Learned estimates of DFT results for possibly hypothetical materials (not first-principles results).

* TlAgNpTe3 (Cmcm): ML-hybrid DFT (HSE06) estimated band gap 0.89 eV
* Ta₈MnGeS₁₆ (No. 17): ML-hybrid DFT (HSE06) estimated band gap 0.00 eV
* Pb₃₅Gd₂Ti₁₁O₇₂ (No. 6): ML-hybrid DFT (HSE06) estimated band gap 1.50 eV
* ordered Hg₀.₆₂₅Cd₀.₁₂₅Zn₀.₂₅Se (No. 111): ML-hybrid DFT (HSE06) estimated band gap 0.59 eV
* GeAs₄Se₇ (No. 164): an ML model of an optimally tuned hybrid with spin-orbit coupling estimated band gap 0.51 eV
* Tl2MoS4 (Pnma): ML-hybrid DFT (HSE06) estimated band gap 2.16 eV
* YTeCl (No. 19): ML-hybrid DFT (HSE06) estimated band gap 2.39 eV
* Tl₂SiSeS₂ (No. 2): ML-hybrid DFT (HSE06) estimated band gap 2.42 eV
* Rb₂CaEuBi₂ (No. 115): ML-hybrid DFT (HSE06) estimated band gap 1.51 eV
* Ca₄V₂O₉ (No. 165): ML-hybrid DFT (HSE06) estimated band gap 3.59 eV
* Cs₃ZrSc₃Al₅As₃Se₁₁ (No. 2): ML-hybrid DFT (HSE06) estimated band gap 1.71 eV
* PbBi₂MnTi₂O₉ (No. 8): ML-hybrid DFT (HSE06) estimated band gap 2.88 eV
* K₅RbLiDy₆Cl₂₅ (No. 63): ML-hybrid DFT (HSE06) (remark: 4f levels left out) estimated band gap 5.74 eV
* Hf12H24Cl10O8Zn (P-1): ML-hybrid DFT (HSE06) estimated band gap 2.47 eV
* Mg2Si3O8 (P4332): ML-G0W0 with spin-orbit coupling estimated band gap 8.66 eV
* GeSeS (No. 7): ML-HSE06+D3 estimated band gap 2.74 eV
* Ge2P2TeS4 (P-3m1): ML-HSE06+D3 estimated band gap 0.55 eV
* MgHgSn2As4 (I-4): ML-G0W0 with spin-orbit coupling estimated band gap 0.33 eV
* MnBCr4Te8 (F-43m): ML-hybrid DFT (HSE06) estimated band gap 0.00 eV
* CeAsS4 (I41/acd): ML-hybrid DFT (HSE06) estimated band gap 2.69 eV
* Na₆Th₂Te₃H₁₂O₂₂ (No. 15): ML-DD-RSH-CAM with spin-orbit coupling estimated band gap 7.00 eV
* LaYGa₂O₆ (No. 81): ML-hybrid DFT (HSE06) estimated band gap 5.32 eV
* C₁₉H₁₃NO (No. 2): ML-hybrid DFT (HSE06) estimated band gap 2.93 eV
* PbMgZnF₆ (No. 163): ML-hybrid DFT (HSE06) estimated band gap 6.15 eV